## La8Sc7GdO24 (P-1), (001) surface
ML-r²SCAN results
surface formation energy: 1.23 J m⁻²